These calculated values have been blurred a little, so none is exact

With approximate HSE06 hybrid DFT, we obtain for a pair made of sulfur substituting for oxygen and zirconium substituting for hafnium (S$_\text{O}$–Zr$_\text{Hf}$) in monoclinic HfO$_2$ (#14) (remark: S_O–Zr_Hf(+6) has rearranged away from the named sites; S_O–Zr_Hf(+6) may not be converged; the host may rearrange around S_O(+6); S_O(+6) may not be converged) a pair binding energy ((S$_\text{O}$-Zr$_\text{Hf}$)$^{6+}$ from S$_\text{O}^{6+}$ + Zr$_\text{Hf}^{0}$, energy released on pairing) of -0.32 eV.

With approximate HSE06 hybrid DFT, we obtain for a pair made of a vacant nitrogen site and interstitial hydrogen (Va$_\text{N}$–H$_\text{i}$) in 2H-AlN a pair binding energy (neutral defects, energy released on pairing) of 3.53 eV.

With approximate HSE06 hybrid DFT, we obtain for a pair made of calcium substituting for zirconium and scandium substituting for zirconium (Ca$_\text{Zr}$–Sc$_\text{Zr}$) in m-ZrO$_2$ (remark: the host may rearrange around Ca_Zr–Sc_Zr(0); the host may rearrange around Ca_Zr(0)) a pair binding energy ((Ca$_\text{Zr}$-Sc$_\text{Zr}$)$^{0}$ from Ca$_\text{Zr}^{0}$ + Sc$_\text{Zr}^{0}$, energy released on pairing) of 0.91 eV.

With approximate HSE06 hybrid DFT, we obtain for a pair made of nitrogen substituting for oxygen and interstitial hydrogen (N$_\text{O}$–H$_\text{i}$) in cubic Sc$_2$O$_3$ (#206) a pair binding energy (neutral defects, energy released on pairing) of 4.76 eV.

With approximate HSE06 hybrid DFT, we obtain for a pair made of boron substituting for carbon and a vacant silicon site (B$_\text{C}$–Va$_\text{Si}$) in 3C-SiC (#216) (remark: B_C–v_Si(+1) can rearrange into a lower defect; v_Si can rearrange into a lower defect) a pair binding energy ((B$_\text{C}$-Va$_\text{Si}$)$^{+}$ from B$_\text{C}^{+}$ + Va$_\text{Si}^{0}$, energy released on pairing) of 1.87 eV.

Calculations on a pair made of a substitutional indium impurity and a substitutional indium impurity (In$_\text{Ge}$–In$_\text{Ge}$) in diamond-cubic Ge (#227) with approximate HSE06 hybrid DFT yield a pair binding energy (p-type limit, E$_F$ = E$_v$, energy released on pairing) of 0.31 eV.

With approximate HSE06 hybrid DFT, we obtain for a pair made of magnesium substituting for zinc and interstitial lithium (Mg$_\text{Zn}$–Li$_\text{i}$) in wurtzite ZnO a pair binding energy (neutral defects, energy released on pairing) of 0 eV.

With approximate HSE06 hybrid DFT, we obtain for S on O's site next to interstitial H in alpha-quartz SiO2 (P3221) a pair binding energy (neutral defects, energy released on pairing) of -0.09 eV.

Calculations on a pair made of fluorine substituting for oxygen and yttrium substituting for hafnium (F$_\text{O}$–Y$_\text{Hf}$) in ordered Hf$_{0.5}$Zr$_{0.5}$O$_2$ (#7) (ordered alloy) with approximate HSE06 hybrid DFT yield a pair binding energy ((F$_\text{O}$-Y$_\text{Hf}$)$^{+}$ from F$_\text{O}^{+}$ + Y$_\text{Hf}^{0}$, energy released on pairing) of 0.5 eV.

With approximate HSE06 hybrid DFT, we obtain for a pair made of chlorine substituting for oxygen and sulfur substituting for oxygen (Cl$_\text{O}$–S$_\text{O}$) in beta-Ga$_2$O$_3$ a pair binding energy (n-type limit, E$_F$ = E$_c$, energy released on pairing) of 0.08 eV.

Calculations on a pair made of silicon substituting for gallium and a vacant oxygen site (Si$_\text{Ga}$–Va$_\text{O}$) in InGaZnO$_4$ (#10) (ordered alloy) with approximate HSE06 hybrid DFT yield a pair binding energy ((Si$_\text{Ga}$-Va$_\text{O}$)$^{3+}$ from Si$_\text{Ga}^{+}$ + Va$_\text{O}^{2+}$, energy released on pairing) of 0.09 eV.

Calculations on Au on Si's site next to Te on Si's site in diamond cubic Si (Fd-3m) with approximate HSE06 hybrid DFT yield a pair binding energy ((Au$_\text{Si}$-Te$_\text{Si}$)$^{0}$ from Au$_\text{Si}^{-}$ + Te$_\text{Si}^{+}$, energy released on pairing) of 1.8 eV.

With approximate HSE06 hybrid DFT, we obtain for a pair made of carbon substituting for oxygen and chlorine substituting for oxygen (C$_\text{O}$–Cl$_\text{O}$) in alpha-Al$_2$O$_3$ (remark: C_O–Cl_O(+5) may not be converged; the host may rearrange around C_O–Cl_O(+5); C_O(+4) may not be converged) a pair binding energy ((C$_\text{O}$-Cl$_\text{O}$)$^{5+}$ from C$_\text{O}^{4+}$ + Cl$_\text{O}^{+}$, energy released on pairing) of -0.99 eV.

Calculations on a pair made of cadmium substituting for gallium and cadmium substituting for gallium (Cd$_\text{Ga}$–Cd$_\text{Ga}$) in hexagonal GaN with approximate HSE06 hybrid DFT yield a pair binding energy (n-type limit, E$_F$ = E$_c$, energy released on pairing) of -0.71 eV.

Calculations on a pair made of arsenic on the gallium site and a vacant gallium site (As$_\text{Ga}$–Va$_\text{Ga}$) in cubic GaAs with approximate HSE06 hybrid DFT (remark: As_Ga–v_Ga can rearrange into a lower defect; v_Ga can rearrange into a lower defect) yield a pair binding energy ((As$_\text{Ga}$-Va$_\text{Ga}$)$^{2-}$ from As$_\text{Ga}^{+}$ + Va$_\text{Ga}^{3-}$, energy released on pairing) of 1.26 eV.

With approximate HSE06 hybrid DFT, we obtain for a pair made of aluminum substituting for silicon and phosphorus substituting for silicon (Al$_\text{Si}$–P$_\text{Si}$) in sinoite (Si$_2$N$_2$O) a pair binding energy ((Al$_\text{Si}$-P$_\text{Si}$)$^{0}$ from Al$_\text{Si}^{-}$ + P$_\text{Si}^{+}$, energy released on pairing) of 0.9 eV.